## amorphous Zr54Ge28Hf18 oxide
ML-r2SCAN results
remark: a learned potential made the glass
zero-frequency dielectric constant: 17.4